Estimated by a model fitted to DFT

Ge-I, vanadium interstitial defect complexed with a substitutional Al impurity | estimated hybrid DFT (HSE06) | binding energy (positive if they attract) (Al_Ge(-1) + vanadium_i(+2) → Al_Ge–vanadium_i(+1)) 0.85 eV
low quartz (SiO₂), nearest-neighbor Mg(Si)–Li(Si) pair | surrogate hybrid DFT (HSE06) | binding energy (positive if they attract) (between neutral defects) 3.93 eV